| crystal | symmetry | theory | result |
|---|---|---|---|
| Ba2La4Si3Ti2WO18 | P-3, #147 | ML-HSE06 | predicted minimum vertical gap between the valence and conduction bands 1.45 eV |
| Ni31Cu | Fm-3m, #225 | ML-r²SCAN | ρ 9.2 g/cm³ |